CoCu2Ni3 [R32] by ML-r²SCAN => single-crystal elastic constant C13 120 GPa
HfNbV6 [Amm2, no. 38] by ML-r²SCAN => single-crystal elastic constant C13 98 GPa
GaNTi3 [Cmcm, no. 63] by ML-r²SCAN => single-crystal elastic constant C13 97 GPa
AgAlCa2Y [I-4m2, no. 119] by ML-r²SCAN => single-crystal elastic constant C13 30 GPa
AsCuLiO4 [P2_1, no. 4] by ML-r²SCAN => single-crystal elastic constant C13 49 GPa
LaCuSn [P-62m] by ML-r²SCAN => single-crystal elastic constant C13 52 GPa
CaGa6Pt3 [P2_1/m, no. 11] by ML-r²SCAN => single-crystal elastic constant C13 80 GPa
Ti10Ge6C [P-31m] by ML-r²SCAN => single-crystal elastic constant C13 65 GPa
CaCoSn4 [I4/mcm, no. 140] by ML-r²SCAN => single-crystal elastic constant C13 32 GPa
CdMg2N4W [Cmmm, no. 65] by ML-r²SCAN => single-crystal elastic constant C13 93 GPa
LaAg5 [P6/mmm] by ML-r²SCAN => single-crystal elastic constant C13 63 GPa
CaMnAu [Imma] by ML-r²SCAN => single-crystal elastic constant C13 54 GPa
CoFeSc18Se2Zr2 [P1, no. 1] by ML-r²SCAN => single-crystal elastic constant C13 42 GPa
CuOSSc [R-3m, no. 166] by ML-r²SCAN => single-crystal elastic constant C13 88 GPa
MgNi2O6S [Immm, no. 71] by ML-r2SCAN+U => single-crystal elastic constant C13 87 GPa
TaRe2Ni9 [P4/mmm] by ML-r²SCAN => single-crystal elastic constant C13 202 GPa
Cu2Er3IrPt3 [P-62m, no. 189] by ML-r²SCAN => single-crystal elastic constant C13 114 GPa
Ag3S2SbSe2 [C2, no. 5] by ML-r2SCAN+rVV10 and r2SCAN => single-crystal elastic constant C13 35 GPa
Ca7Ga3N2 [Cmmm, no. 65] by ML-r²SCAN => single-crystal elastic constant C13 29 GPa
GePaRe2 [R3m, no. 160] by ML-r²SCAN => single-crystal elastic constant C13 136 GPa
LaNOP [P4/nmm, no. 129] by ML-r²SCAN => single-crystal elastic constant C13 54 GPa
Cu23RhSb28Y3 [P6/mmm, no. 191] by ML-r²SCAN => single-crystal elastic constant C13 59 GPa
YEuRuO4 [I4mm] by ML-r²SCAN => single-crystal elastic constant C13 109 GPa
CsEuNaO5Ta [P4/nmm, no. 129] by ML-r²SCAN => single-crystal elastic constant C13 49 GPa